formula  symmetry  case  functional  remark  result
PdPt4S5  P42/mmc  (211) facet  ML-RPBE  -  adsorption energy of S by RPBE -0.02 eV
YOs2B2  Fddd  -  ML-DFT (r2SCAN)  -  plasma energy in r2SCAN 2.77 eV
Mg3Ti7In2CuO18  P-1  -  ML-r2SCAN+U  without LO-TO splitting  top optical phonon 727 cm-1
Sr2CuO2F  R-3m  (0001) facet  ML-DFT (r2SCAN)  -  surface energy 0.59 J/m2